Compound & Symmetry & Functional & Result \\
\hline
Cs2GeCl4 & Fmm2 & ML-r2SCAN+rVV10 & m$_e$* (DOS) 1.14 m0 \\
monoclinic Rb$_2$Se$_6$UY$_2$ & C2/m & ML-r2SCAN+rVV10 & splitting between the lowest CB and the next like-spin CB 0.08 eV \\